Properties predicted by machine learning for known or invented materials.

MnRhPt2 (space group P4/mmm) was studied in ML-r²SCAN, where its stiffness coefficient c11 equals 322 GPa.
NbHf2YC4 (space group P2/m) was studied in ML-r²SCAN, where its stiffness coefficient c11 equals 456 GPa.
Within ML-r²SCAN, InAgCl4 (space group P21/c) is found to have a stiffness coefficient c11 of 24 GPa.
SnAl48GdO11 (space group Pmmm) was studied in ML-r²SCAN, where its stiffness coefficient c11 equals 178 GPa.
ZnSrP3 (space group Pnma) was studied in ML-r²SCAN, where its stiffness coefficient c11 equals 98 GPa.
Within ML-r²SCAN, AgMg2Ca4 (space group R-3m) is found to have a stiffness coefficient c11 of 42 GPa.
CsAu2Zn2P (space group P3m1) was studied in ML-r²SCAN, where its stiffness coefficient c11 equals 99 GPa.
Within ML-r²SCAN, GaHf2N (space group R3m) is found to have a stiffness coefficient c11 of 315 GPa.
Ba2Pt6AsP (space group R-3m) was studied in ML-r²SCAN, where its stiffness coefficient c11 equals 173 GPa.
ZnHg2As2 (space group P212121) was studied in ML-r2SCAN+rVV10, where its stiffness coefficient c11 equals 73 GPa.
Zn3PtBa (space group Cmcm) was studied in ML-r²SCAN, where its stiffness coefficient c11 equals 90 GPa.
Within ML-r²SCAN, Ni2Mg2Ca5 (space group Cmce) is found to have a stiffness coefficient c11 of 48 GPa.
Ag2Ga2La3 (space group C2/m) was studied in ML-r²SCAN, where its stiffness coefficient c11 equals 76 GPa.
Within ML-r²SCAN, Zr4FeRuPt18 (space group P4/mmm) is found to have a stiffness coefficient c11 of 349 GPa.
Within ML-r²SCAN, ZrAg2O3 (space group C2/c) is found to have a stiffness coefficient c11 of 148 GPa.
Sn2Pd13 (space group P-1) was studied in ML-r²SCAN, where its stiffness coefficient c11 equals 246 GPa.
ONiPt (space group Pnma) was studied in ML-r²SCAN, where its stiffness coefficient c11 equals 235 GPa.
Within ML-r²SCAN, ZrGa6Sn2O4 (space group C2/c) is found to have a stiffness coefficient c11 of 113 GPa.
Ca6P2Cl3 (space group R-3c) was studied in ML-r2SCAN+rVV10, where its stiffness coefficient c11 equals 76 GPa.
InSr3As3 (space group Cmce) was studied in ML-r2SCAN+rVV10, where its stiffness coefficient c11 equals 78 GPa.
Within ML-r²SCAN, CoY3N2 (space group P63/mmc) is found to have a stiffness coefficient c11 of 217 GPa.
Ta3SeI7 (space group P3m1) was studied in ML-r2SCAN+rVV10, where its stiffness coefficient c11 equals 75 GPa.
Within ML-r²SCAN, Au4Pt2Mg7Ca (space group Cmcm) is found to have a stiffness coefficient c11 of 118 GPa.
Within ML-r²SCAN, ZrSc2V3Ru3O17 (space group Cmcm) is found to have a stiffness coefficient c11 of 394 GPa.
InLa2Si (space group Amm2) was studied in ML-r²SCAN, where its stiffness coefficient c11 equals 103 GPa.
Within ML-r²SCAN, ScNi6Si4 (space group P4/m) is found to have a stiffness coefficient c11 of 274 GPa.
Within ML-r²SCAN, Ga2Ag3 (space group Pm-3) is found to have a stiffness coefficient c11 of 127 GPa.
Within ML-r²SCAN, RhTa3 (space group Pm-3n) is found to have a stiffness coefficient c11 of 485 GPa.
Ca2GeAs (space group R-3m) was studied in ML-r²SCAN, where its stiffness coefficient c11 equals 85 GPa.
Within ML-r²SCAN, AlY4SeS (space group R-3m) is found to have a stiffness coefficient c11 of 113 GPa.
Au2CuZr6 (space group Fmmm) was studied in ML-r²SCAN, where its stiffness coefficient c11 equals 171 GPa.
HfScTi6N5 (space group Immm) was studied in ML-r²SCAN, where its stiffness coefficient c11 equals 406 GPa.